ML estimates for known or invented materials

* ReTl₂O₅ [P321, trigonal], Re vacancy diffusion, ion charge: 2, path: the easiest: ML-HSE06 on a learned potential's paths diffusion barrier 1.8 eV
* WNiRa₂O₆ [Fm-3m, cubic], O vacancy diffusion, ion charge: -2, path: the easiest: ML-HSE06 on a learned potential's paths diffusion barrier 1.4 eV
* Zr₃HfO₈ [P-1, triclinic], O vacancy diffusion, ion charge: -2, path: the easiest: ML-HSE06 on a learned potential's paths diffusion barrier 0.8 eV
* CuSrSbSSe₂ [Cmcm, orthorhombic], Cu vacancy diffusion, ion charge: 1, path: the easiest: ML-HSE06 on a learned potential's paths diffusion barrier 0.5 eV
* Sn₃SiGe₄ [P-43m, cubic], Sn vacancy diffusion, ion charge: 3, path: the easiest: ML-HSE06 on a learned potential's paths diffusion barrier 0.9 eV
* OCoZn₃ [P4/nmm, tetragonal], diffusion of interstitial Zn, path: the easiest: ML-r²SCAN on a learned potential's paths diffusion barrier 0.3 eV
* BiSc5Te4 [Immm], Te migration by the interstitial mechanism, path: the easiest: ML-r²SCAN on a learned potential's paths diffusion barrier 0.4 eV
* Bi₂LiNaO₄ [P2₁, monoclinic], O vacancy diffusion, ion charge: -2, path: the easiest: ML-HSE06 on a learned potential's paths diffusion barrier 0.6 eV
* CuO [Fm-3m], Cu migration by the interstitial mechanism, charge: 2, path: the easiest: ML-r²SCAN on a learned potential's paths diffusion barrier 0.3 eV
* Zn₁₆Sr₆N [Im-3m, cubic], diffusion of interstitial Zn, path: the easiest: ML-r²SCAN on a learned potential's paths diffusion barrier 0.2 eV
* Y2Zr2O7 [P21/c], Y migration by the vacancy mechanism, charge: 3, path: the easiest: ML-HSE06 on a learned potential's paths diffusion barrier 2.0 eV
* TaGe [P-6m2, hexagonal], Ge vacancy diffusion, path: the easiest: ML-r²SCAN on a learned potential's paths diffusion barrier 0.8 eV
* Sr2CdSbP [Cmc21], Cd migration by the interstitial mechanism, charge: 3, path: the easiest: ML-r²SCAN+rVV10 on a learned potential's paths diffusion barrier 0.4 eV
* WGdBaKO₆ [F-43m, cubic], O vacancy diffusion, ion charge: -2, path: the easiest: ML-r²SCAN on a learned potential's paths diffusion barrier 0.7 eV
* ErKS₂ [R-3m, rhombohedral], Er vacancy diffusion, ion charge: 2, path: the easiest: ML-HSE06 on a learned potential's paths diffusion barrier 2.1 eV
* AlLiS₂ [R-3m, rhombohedral], Li vacancy diffusion, ion charge: 1, path: the easiest: ML-HSE06 on a learned potential's paths diffusion barrier 0.6 eV